Values estimated by a neural network for known or invented materials (not calculations)

Ra4Ba8Si3N12 (001) surface (P2_1/c) by ML-DFT-r2SCAN → IP 1.40 eV
Ti2Co2O7 (011) surface (C2/c) by ML-r2SCAN+U+rVV10 → IP 7.24 eV
MgTeO4 (011) surface (Cmcm) by ML-DFT-r2SCAN → IP 7.93 eV
AcAl2N3 (Cmc21), (010) surface by ML-DFT-r2SCAN → IP 3.37 eV
C13H15FN2O2 (110) surface (C2/c) by ML-r2SCAN+rVV10 → IP 5.56 eV
Rb2SeCl4 (101) surface (I4/mmm) by ML-DFT-r2SCAN → IP 5.37 eV
BeNa2SiO4 (001) surface (I-42m) by ML-r2SCAN+rVV10 → IP 4.14 eV
AlNa2BO4 (100) surface (I-4) by ML-DFT-r2SCAN → IP 5.36 eV
WIn2N4 (001) surface (P2_1/c) by ML-DFT-r2SCAN → IP 5.69 eV
GeSb2S4 (0001) surface (R-3m) by ML-r2SCAN+D4 → IP 5.83 eV
Ta2SrNa2O7 (001) surface (I4/mmm) by ML-r2SCAN+rVV10 → IP 4.99 eV
gamma-V2Pb3O8 (0001) surface by ML-DFT-r2SCAN → IP 5.45 eV
AlZn4Hg2LiO8 (110) surface (P2/m) by ML-r2SCAN+U → IP 6.02 eV
AgYSe2 (102) surface (P2_1/c) by ML-DFT-r2SCAN → IP 5.34 eV
Ga2BeO4 (112) surface (I-4) by ML-r2SCAN+U → IP 7.08 eV
PrBaSrSbO6 (100) surface (P1) by ML-DFT-r2SCAN (remark: 4f levels left out) → IP 5.12 eV
chalcopyrite SnMgP2 (100) surface by ML-DFT-r2SCAN → IP 5.26 eV
Ga2CdS4 (120) surface (P2_1/c) by ML-DFT-r2SCAN → IP 6.34 eV
Ag4SiSe4 (10-1) surface (Cm) by ML-DFT-r2SCAN → IP 5.42 eV
LaNb3O9 (P21/m), (10-1) surface by ML-DFT-r2SCAN → IP 6.53 eV
Mg2Hf2Li3KO8 (010) surface (P2/c) by ML-DFT-r2SCAN → IP 4.85 eV
MgMnSe2 (C2/m), (11-1) surface by ML-DFT-r2SCAN → IP 5.12 eV
CsNi2S3 (P-3m1), (0001) surface by ML-r2SCAN+rVV10 → IP 2.71 eV
ZnGaAlO4 (P-1), (010) surface by ML-DFT-r2SCAN → IP 6.63 eV
Sc2Ni3Te3O15 (Pnma), (101) surface by ML-DFT-r2SCAN → IP 6.28 eV
Li4Ca3Si2N6 (C2/m), (201) surface by ML-DFT-r2SCAN → IP 3.04 eV
WO2F2 (110) surface (Pmc2_1) by ML-r2SCAN+U+rVV10 → IP 9.29 eV
SnZnNP (010) surface (Cc) by ML-DFT-r2SCAN → IP 5.36 eV
Ga4Sc2Ba6O15 (010) surface (P2/c) by ML-DFT-r2SCAN → IP 4.20 eV
Gd2LiCl7 (100) surface (P-1) by ML-r2SCAN+rVV10 → IP 8.28 eV
Pt7SnO16 (010) surface (Immm) by ML-DFT-r2SCAN → IP 6.75 eV
TlBi3Te2I6 (R-3m), (0001) surface by ML-r2SCAN+rVV10 → IP 5.93 eV